Surrogate-model predictions

orthorhombic Ba2ZnBi2(010) covered by cubic scandium dodecaboride (100) was studied in surrogate r2SCAN+rVV10 (remark: this method failed a lab check: work of separation), where its work of separation equals 1.32 J/m².

Within surrogate r2SCAN+rVV10, cubic lead sulfide (100) covered by orthorhombic perovskite barium titanate (100) is found to have a work of separation of 1.45 J/m².

cubic LaCd(110) covered by hexagonal AuSn(0001) was studied in surrogate r2SCAN+rVV10, where its work of separation equals 2.37 J/m².

Within surrogate r2SCAN+rVV10, P63/mmc Hf(10-11) on P42/mnm TaO2(101) is found to have a work of separation of 2.98 J/m².

Within surrogate r2SCAN+rVV10, orthorhombic BaB2Se6(001) covered by Cu3Au-type HfIr3(100) (remark: this method failed a lab check: work of separation) is found to have a work of separation of 2.44 J/m².

Within surrogate r2SCAN+rVV10, monoclinic copper germanium sulfide (010) covered by pyrochlore bismuth ruthenate (110) (remark: this method failed a lab check: work of separation) is found to have a work of separation of 1.48 J/m².

Within surrogate r2SCAN+rVV10, P6/mmm LaCu2(10-10) on Cmcm Hf3AlN(001) is found to have a work of separation of 3.29 J/m².

cubic boron arsenide (110) covered by cubic sodium sulfide (110) was studied in surrogate r2SCAN+rVV10, where its work of separation equals 0.78 J/m².

P6/mmm YCu5(10-10) on P21 HfZrO4(001) [ferroelectric hafnia (100)] was studied in surrogate r2SCAN+rVV10 (remark: this method failed a lab check: work of separation), where its work of separation equals 1.8 J/m².

tetragonal InPS4(100) covered by TiAl3-type NbGa3(101) was studied in surrogate r2SCAN+rVV10 (remark: this method failed a lab check: work of separation), where its work of separation equals 1.47 J/m².

P42/nmc HfO2(100) on R-3 MgTiO3(01-12) was studied in surrogate r2SCAN+rVV10, where its work of separation equals 2.27 J/m².

Within surrogate r2SCAN+rVV10, I4/mmm TiAl3(112) on Fd-3m Si(110) (remark: this method failed a lab check: work of separation) is found to have a work of separation of 2.63 J/m².

Within surrogate r2SCAN+rVV10, tetragonal zinc germanium phosphide (101) covered by cubic aluminum phosphide (110) is found to have a work of separation of 1.21 J/m².

Within surrogate r2SCAN+rVV10, hexagonal lithium phosphide (0001) covered by hexagonal tantalum disilicide (0001) (remark: this method failed a lab check: work of separation) is found to have a work of separation of 1.07 J/m².

orthorhombic dicalcium stannide (100) covered by tetragonal molybdenum dioxide (100) was studied in surrogate r2SCAN+rVV10 (remark: this method failed a lab check: work of separation), where its work of separation equals 1.57 J/m².

Within surrogate r2SCAN+rVV10, tantalum nitride (10-11) (P-62m) covered by WC-type zirconium monotelluride (10-10) is found to have a work of separation of 0.81 J/m².